Values estimated by a neural network for known or invented materials.

Formula; Space group; Case; Method; Remark; Result
CaxPb1−xTiO3 (x = 0.5)/Ba0.5Sr0.5Hf0.25Ti0.75O3 interface on PbTiO3(001); -; -; an ML model of a dielectric-dependent hybrid + SOC; this method failed a lab check; conduction band offset ΔE_c (positive if lower in Ca0.5Pb0.5TiO3) -0.1 eV
P-4m2 AlInP2(100) [zincblende (110)] on I4mm Pb2ZrTiO6(110) [perovskite (100)]; -; -; ML-r²SCAN+rVV10; this method failed a lab check; work per unit area to separate the interface into two free surfaces 1.2 J m-2
ordered NiMo0.5W0.5O4; Pmna; -; ML-HSE; -; optical dielectric constant 4.2
La2PbGeO6; R-3; temperature: 300; ML-r²SCAN; -; lattice contribution to the thermal conductivity at room temperature (directional average, single isotope per element, r2SCAN + BTE) 1.8 W/mK
Li2PtCl4; P4/mmm; Li migration by the vacancy mechanism, charge: 1, path: the easiest; ML-HSE06 on a learned potential's paths; -; diffusion energy barrier 0.4 eV
Ba2Mg6PdPt28Au3; P-4m2; -; ML-r²SCAN; -; predicted electronic band gap 0.0 eV
crystalline Sr3Mo on amorphous HfSiO4 with 7 O/nm² between them; -; -; ML-r²SCAN; "a learned potential made the glass; this method failed a lab check"; effective work function 3.6 eV
ordered AgInTe1.5S0.5; C2; Sr-for-Ag substitution; ML-r²SCAN+rVV10 with HSE06 band edges; further charges may be stable; donor level (+1/0) above E_v 1.1 eV
Ca3ZnRu2O9 (10-13) surface; P6_3/mmc; from the bulk band edges; ML-HSE; -; valence band maximum below the vacuum level 6.6 eV
Nb3Ga2Co4Ni2Ag; I4/mmm; -; ML-r²SCAN; -; bulk elastic modulus 184 GPa
Au3Bi4; R-3m; Bi vacancy diffusion, path: the easiest; ML-r²SCAN+rVV10 on a learned potential's paths; -; diffusion energy barrier 0.7 eV
GaNiGe (0001) surface; P-62m; -; ML-RPBE; -; RPBE-calculated hydrogen adsorption energy ΔE_H* 0.1 eV
amorphous Ga31.6Ta6O62.4; -; -; ML-r²SCAN; a learned potential made the glass; predicted gap with tail states 3.5 eV
Lu3V on amorphous HfO2; -; -; ML-r²SCAN; a learned potential made the glass; rigid work of separation 4.1 J m-2
HfZrAg6; Pmm2; -; ML-r²SCAN; -; predicted electronic band gap 0.0 eV
Y2Ru2O7; Fd-3m; (111) surface; ML-RPBE; -; RPBE adsorption energy of CH3 0.3 eV
SrF2; Pnma; C on Sr's site; ML-r²SCAN with HSE06 band edges; further charges may be stable; acceptor level (0/-1) above E_v 6.7 eV
AuTi5C4; C2/m; -; ML-r²SCAN; -; resistivity ρ at 300 K 65 μΩ cm
ordered FeTa0.25Nb0.75O4; Pmm2; -; ML-r²SCAN; without LO-TO splitting; highest-frequency Γ mode without LO–TO splitting 829 cm⁻¹
AgNaS; Pnma; F-for-S substitution, in the growth that favours it most; ML-r²SCAN with HSE06 band edges; further charges may be stable; formation energy for E_F in the middle of the band gap 1.9 eV
1L WSi2N4/Ta(111) interface; -; -; ML-r²SCAN+rVV10 with HSE06 band edges; this method failed a lab check; electron barrier height 0.2 eV
amorphous Ba40.8Zr3.8Al2.8O52.6; -; -; ML-r²SCAN+rVV10; a learned potential made the glass; density 5.4 g/cm³
Cd4ScPTe4; I-4; -; ML-r²SCAN+rVV10; -; predicted electronic band gap 1.7 eV
K2Nb3SbO11; C2/c; Tm-for-K substitution; ML-r²SCAN with HSE06 band edges; "further charges may be stable; 4f levels left out"; donor level (+1/0) above E_v 4.0 eV